Surrogate-model predictions

rhombohedral LaAlO$_3$ in R$\bar{3}$c, rhombohedral, $\mathrm{Mn_{Al}}$-$\mathrm{F_{O}}$ complex / surrogate HSE06 / binding energy of the complex (energy released on pairing) for ($\mathrm{F_{O}}$-$\mathrm{Mn_{Al}}$)$^{3+}$ from $\mathrm{F_{O}}^{+}$ + $\mathrm{Mn_{Al}}^{2+}$: -0.19 eV
monoclinic ZrO2 in P21/c, Al on Zr's site next to interstitial Co / ML-HSE06 / binding energy of the complex (energy released on pairing) for neutral defects: 3.92 eV
rutile SnO$_2$ in P4$_2$/mnm, tetragonal, $\mathrm{H_{i}}$-$\mathrm{Hf_{Sn}}$ complex / estimated HSE06 / binding energy of the complex (energy released on pairing) for neutral defects: 0.15 eV
low quartz (SiO$_2$), interstitial vanadium next to interstitial hydrogen / estimated HSE06 / binding energy of the complex (energy released on pairing) for neutral defects: 3.34 eV
cubic Sc$_2$O$_3$ in Ia$\bar{3}$, cubic, $\mathrm{N_{O}}$-$\mathrm{In_{Sc}}$ complex / ML-HSE06 / binding energy of the complex (energy released on pairing) for neutral defects: 0.2 eV
θ-Al2O3 in C2/m, As on O's site next to C on O's site / ML-HSE06 / binding energy of the complex (energy released on pairing) for Fermi energy at mid-gap: 2.12 eV
beta-Si$_3$N$_4$, $\mathrm{Y_{Si}}$-$\mathrm{Al_{Si}}$ complex / surrogate HSE06 / binding energy of the complex (energy released on pairing) for Fermi energy at mid-gap: -0.72 eV
zinc-blende CdTe in F-43m, Mg on Cd's site next to Si on Cd's site / estimated HSE06 / binding energy of the complex (energy released on pairing) for neutral defects: 0.15 eV
2H-WS2 in P63/mmc, K on W's site next to Nb on W's site / ML-predicted HSE06 / binding energy of the complex (energy released on pairing) for ($\mathrm{K_{W}}$-$\mathrm{Nb_{W}}$)$^{3-}$ from $\mathrm{K_{W}}^{2-}$ + $\mathrm{Nb_{W}}^{-}$: -0.66 eV
cubic Y2O3 in Ia-3, Be on Y's site next to interstitial Co / estimated HSE06 / binding energy of the complex (energy released on pairing) for Fermi energy at mid-gap: 1.23 eV
3C-SiC in F$\bar{4}$3m, cubic, $\mathrm{O_{i}}$-$\mathrm{Mg_{Si}}$ complex / ML-HSE06 / binding energy of the complex (energy released on pairing) for neutral defects: 1.58 eV
HfZrO4 in Pc, Ga on Hf's site next to Si on Zr's site, an ordered alloy / ML-HSE06 / binding energy of the complex (energy released on pairing) for ($\mathrm{Ga_{Hf}}$-$\mathrm{Si_{Zr}}$)$^{-}$ from $\mathrm{Ga_{Hf}}^{-}$ + $\mathrm{Si_{Zr}}^{0}$: 0.49 eV